Estimated by a model fitted to DFT

Q: What does ML-r2SCAN+rVV10 give for ScPt₃(111) [Pm-3m]/Ti(10-10) [P6₃/mmc]?
A: The work of separation is 5.1 J/m².

Task: estimate the ML-r2SCAN+rVV10 result for CrO₂(110) [P4₂/mnm]/CrB₄(001) [Pnnm].
Answer: work of separation 2.6 J/m²

Task: estimate the ML-r2SCAN+rVV10 result for Im-3m Fe(100) on P63/mmc Pt2Si3(10-10).
Answer: work of separation 3.9 J/m²

Task: estimate the ML-r2SCAN+rVV10 result for Pm-3m TiIr3(111) on Fd-3m MgCu2(110).
Answer: work of separation 3.8 J/m²

Q: What does ML-r2SCAN+rVV10 give for YNi₂(111) [Fd-3m]/BaAgSb(0001) [P6₃/mmc] (remark: this method failed a lab check: work of separation)?
A: The work of separation is 1.6 J/m².

Task: estimate the ML-r2SCAN+rVV10 result for Pd(100) [Fm-3m]/UO₃(100) [Pm-3m] (remark: this method failed a lab check: work of separation).
Answer: work of separation 1.2 J/m²

Task: estimate the ML-r2SCAN+rVV10 result for Mo₂C(010) [Pbcn]/V₆Si₅(010) [Ibam].
Answer: work of separation 4.6 J/m²

Task: estimate the ML-r2SCAN+rVV10 result for Pmmn Cu3Sn(100) on Pnma SrNbO3(010).
Answer: work of separation 1.3 J/m²

Q: What does ML-r2SCAN+rVV10 give for BaTiF₆(10-10) [R-3m]/CaGeN₂(110) [I-42d]?
A: The work of separation is 1 J/m².

Task: estimate the ML-r2SCAN+rVV10 result for Au(110) [Fm-3m]/Nb₅Te₄(110) [I4/m].
Answer: work of separation 1.3 J/m²

Q: What does ML-r2SCAN+rVV10 give for Mg(0001) on Sr-ended SrHfO3(010) (orthorhombic perovskite structure) (remark: this method failed a lab check: a work of adhesion's change between two substrates)?
A: The work of separation is 0.7 J/m².

Task: estimate the ML-r2SCAN+rVV10 result for CoSi₂(111) [Fm-3m]/SnSe₂(0001) [P-3m1] (remark: this method failed a lab check: work of separation).
Answer: work of separation 1.3 J/m²

Q: What does ML-r2SCAN+rVV10 give for Al(111) on top of α-silicon nitride-type Si₃N₄(10−10) (remark: this method failed its lab check)?
A: The work of separation is 2.6 J/m².

Task: estimate the ML-r2SCAN+rVV10 result for I4/mmm Gd2BiO2(103) on Pm-3m HfRu(100).
Answer: work of separation 2.8 J/m²

Q: What does ML-r2SCAN+rVV10 give for Sb(0001) on top of LiGaO₂(100) (remark: this method failed a lab check: a work of adhesion's change between two substrates)?
A: The work of separation is 0.7 J/m².

Task: estimate the ML-r2SCAN+rVV10 result for Ag(100) [Fm-3m]/Cr(111) [Im-3m].
Answer: work of separation 2.6 J/m²